Estimates for ideal, clean interfaces

* W(110) on B-ended TaB2(0001) (aluminium diboride structure): surrogate r2SCAN+rVV10 (remark: this method has passed no lab check, and failed one on pairs that react) ideal work of separation 4.97 J/m²
* trigonal Ti$_6$O(10$\bar{1}$0) on an orthorhombic Nb$_3$B$_4$(001) substrate: surrogate r2SCAN+rVV10 ideal work of separation 4.25 J/m²
* marcasite-type CuSe$_2$(001) on a tetragonal TaP(101) substrate: surrogate r2SCAN+rVV10 ideal work of separation 2.94 J/m²
* Pnma MgB4(101) on P63mc BeO(11-20): surrogate r2SCAN+rVV10 ideal work of separation 1.44 J/m²